Q: What does ML-HSE06 + SOC give for the InAlAs (68.75% In)–ZnSTe (75% Te) heterointerface grown on InP(001) (remark: this method failed a lab check)?
A: The CBM of ZnS0.25Te0.75 relative to In0.6875Al0.3125As is 0.73 eV.